Estimated by a model fitted to DFT

hexagonal Hf2S (0001)/WC-type ZrTe (11-20) interface by ML-estimated r2SCAN+rVV10 → work of separation 2.47 J/m²
cubic MgPd (100)/cubic Cs2GeF6 (111) interface by ML-estimated r2SCAN+rVV10 (remark: this method failed a lab check: work of separation) → work of separation 0.34 J/m²
P63/mcm Hf5Ge3(10-11) on I4/mmm ZrAl3(101) by ML-estimated r2SCAN+rVV10 → work of separation 2.92 J/m²
zircon-type HfSiO4 (100)/cubic KCl (100) interface by ML-estimated r2SCAN+rVV10 → work of separation 0.49 J/m²
L12 HfIr3 (100)/cubic TaIr3 (111) interface by ML-estimated r2SCAN+rVV10 → work of separation 5.6 J/m²
orthorhombic LaRh (010)/cubic TiIr3 (110) interface by ML-estimated r2SCAN+rVV10 → work of separation 3.59 J/m²
cubic NiMnSb (100)/cubic Fe (110) interface by ML-estimated r2SCAN+rVV10 → work of separation 3.63 J/m²
hexagonal PdTe (10-10)/monoclinic ZrTe3 (001) interface by ML-estimated r2SCAN+rVV10 → work of separation 0.31 J/m²